crystal  functional  remark  density ρ [g/cm³]
amorphous arsenic-tellurium-sulfur (31 at.% As, 8 at.% Te and 61 at.% S)  ML-r²SCAN+rVV10  a learned potential made the glass  3.24
amorphous Ba68Hf32 oxide  ML-r²SCAN+rVV10  a learned potential made the glass  6.38
amorphous iron-germanium-sulfur (25 at.% Fe, 33 at.% Ge and 42 at.% S)  ML-r²SCAN+rVV10  a learned potential made the glass  4.26
a-Al-Mg-La-O (cation ratio Al:Mg:La = 73:17:10)  ML-r²SCAN+rVV10  a learned potential made the glass  3.54
a-Sr-La-Zr-O (cation ratio Sr:La:Zr = 46:28:26)  ML-r²SCAN+rVV10  a learned potential made the glass  5.16
amorphous germanium-antimony-selenium (11 at.% Ge, 21 at.% Sb and 68 at.% Se)  ML-r²SCAN+rVV10  a learned potential made the glass  4.75
amorphous iron-titanium-phosphorus (63 at.% Fe, 30 at.% Ti and 7 at.% P)  ML-r²SCAN  a learned potential made the glass  6.45
amorphous Al66Ti21Si13 oxide  ML-r²SCAN+rVV10  a learned potential made the glass  3.23
amorphous Ge28S59Te13  ML-r²SCAN+rVV10  a learned potential made the glass  3.13
a-Si-Al-Hf-O (cation ratio Si:Al:Hf = 53:25:22)  ML-r²SCAN+rVV10  a learned potential made the glass  3.92
amorphous Mo82Bi12Sc6 oxynitride with 50% N  ML-r²SCAN+rVV10  a learned potential made the glass  6.09
a-B-Al-Zn-O (cation ratio B:Al:Zn = 56:37:7)  ML-r²SCAN+rVV10  a learned potential made the glass  2.56